C₂FeO₆Sr (Cc)
functional: ML-r2SCAN+U
formation energy from the elements: -2.08 eV/atom

Cd₂O₅PtTi (P4̄3n)
functional: ML-r2SCAN, quasi-harmonic to first order
direction-averaged linear expansion coefficient αL(300 K) computed with the r2SCAN functional: 3.8 ×10⁻⁶ K⁻¹